Estimates, from a fitted model

For each compound: ML-estimated melting temperature [K]; ML-estimated total thermal conductivity [W/(m K)]; ML-estimated formation enthalpy [eV atom⁻¹]
Cl₆GdNa₃, 875, 1.21, -2.31
EuIn₃ (Pm3̄m), 1181, 26.3, -0.49
Mg₂Rb, 656, 16.2, 0.01
Cd₂O₇ZnZr₂, 1800, 2.26, -2.62
FeSi4, 1333, 10.5, -0.20
Cs₂H₄Pd, 632, 1.49, -0.34
FeZr, 1805, 45.9, -0.19
ScBr₃ (scandium bromide), 1009, 1.70, -1.99
Hf0.388Zr0.582S2, 1672, 5.8, -1.77
TlOF (thallium oxyfluoride), 1121, 3.08, -1.34
GdLa, 1297, 9.1, -0.05
Mg2Ta, 1399, 18.9, 0.09
Na2Sn(PS3)2, 813, 0.99, -0.71
TlGa, 441, 37.7, 0.00
AuW (Pm3̄m), 1986, 38.9, 0.23
ZrGe, 2258, 16.2, -0.92